Output of a DFT surrogate for materials that may not exist (not first-principles results).

Hf₂AsTiN₂ (space group P6₃/mmc, #194) by ML-DFT (r2SCAN) => energy of formation -1.54 eV per atom
CaNi₂O₄ (space group C2, #5) by ML-r²SCAN+U => estimated band gap 0.59 eV
Mn₃Pd₅ (space group P4/mmm, #123) by ML-DFT (r2SCAN) => plasma frequency 4.16 eV
Ba₇SrTlSi₁₂O₁₅(CN₂)₆N₈ (space group P1, #1) by ML-PBE0 (remark: without LO-TO splitting) => top optical phonon 2312 cm⁻¹
monoclinic HfZrO₄ (001) [ferroelectric hafnia (100)] on Bi₂MgO₆ (100) by ML-r²SCAN+rVV10 with HSE06 band edges => valence offset (film less substrate) 0.06 eV
Hf₃Ta/Al₂O₃ interface by ML-DFT (r2SCAN) (remark: a learned potential made the glass) => unrelaxed work of separation 3.98 J/m²
Al (100)/cubic LaAlO₃ (110) by ML-r²SCAN+rVV10 (remark: this method failed a lab check) => work of separation 1.24 J/m²
amorphous Y0.7Sm0.3O1.5 on InAs by ML-r²SCAN with hybrid band edges (remark: a learned potential made the glass; this method failed a lab check; 4f levels left out) => electron barrier 3.07 eV
arsenic(III) sulfide (space group P-1, #2), Hᵢ defect by ML-r²SCAN+rVV10 with HSE06 band edges (remark: further charges may be stable) => transition level above valence band (0/-1) 1.53 eV
Ta₄AlC₃ (0001)/SnO (001) by ML-r²SCAN+rVV10 with HSE06 band edges (remark: this method failed a lab check) => electron barrier -0.15 eV
K₀.₅Ag₀.₅Nb₀.₅Sb₀.₅O₃/AgTaO₃ grown on PbSnO₃(001) by an ML model of a dielectric-dependent hybrid with spin–orbit coupling (remark: this method failed a lab check) => hole barrier from the first layer into the second -0.51 eV
amorphous SiO₂/HfO₂ stack with an oxide layer whose cations are 75% samarium and 25% bismuth by ML-DFT (r2SCAN) (remark: a learned potential made the glass; this method failed a lab check; the HfO2 is largely crystalline) => threshold shift -0.601 V